Machine-learning estimates, not calculations

[ML-predicted r2SCAN+rVV10] TaNi3 (001)/V (110) stack: work of interfacial separation = 5.15 J/m^2